Estimates, from a fitted model

# ML-estimated bandgap [eV]; ML-estimated static dielectric constant
InAlSe3 is 2.33 10
Ru0.03W0.97Se2 is 1.53 13
Hg3SbSe4Br (space group P63mc) is 2.03 28
Na0.8Ag1.2Se is 1.24 16
Zn0.99Y0.01O is 3.28 8
CsCd2BBr2O3 is 4.73 5.6
Ag2CdSn0.27Ge0.73S4 is 2.13 9
Sn2As0.08Sb1.92Se5 is 0.85 90
Tl4CdSb2Cl12 is 3.09 20
Hg0.59Zn0.41Se is 0.68 16
PdSe1.6O0.4 is 0.79 16
Mo0.54Pb0.46S2 is 1.72 25
Rb2P2PdS6 is 2.12 7.2
CsH2I3O9 (space group P1) is 4.09 9
KLaN2O9 is 4.43 6.5
Pb2.27Sn0.73O4 is 2.55 39
Zn0.21Mn2.79O4 is 2.28 13
Cs3Al3Sb7O20 is 3.48 11
Cu1.6Ag0.4CdGeS4 is 1.96 10
Rb2Ge2Zn3O8 is 4.37 7.6
CsPrSe2 is 2.92 11
Cu2BrN is 1.91 8
Ba2GaNbO6 is 3.68 27
AuP3Se9 is 1.50 10